Formula, Space group, Functional, Valence-band spin-splitting coefficient α [eV Å]
ordered K0.4Rb0.6ScP2Se7, "C2, no. 5", ML-r2SCAN+SOC, 0.1413